Estimates from a network trained on simulations for possibly hypothetical materials (not first-principles results)

Q: What does ML-DD-r²SCANH give for tetragonal CaMg<sub>2</sub>F<sub>6</sub> in P4<sub>2</sub>/mnm?
A: The predicted E<sub>g</sub> is 11.3 eV.

Task: estimate the ML-r²SCAN+rVV10 with HSE06 band edges result for a Cd<sub>Ag</sub> center in tetragonal Ag<sub>2</sub>CdSnTe<sub>4</sub> in I-4 (under the most favorable growth conditions for the defect) (remark: further charges may be stable).
Answer: defect formation energy at mid-gap 0.2 eV

Task: estimate the ML-DFT-r2SCAN result for monoclinic Ba<sub>3</sub>Sr<sub>2</sub>Pd<sub>2</sub> in C2/m.
Answer: K<sub>0</sub> 16 GPa

Q: What does ML-r²SCAN, quasi-harmonic to first order give for tetragonal Co<sub>6</sub>RhPt in P4/mmm?
A: The mean linear thermal expansion coefficient at 300 K from r2SCAN is 11 ppm/°C.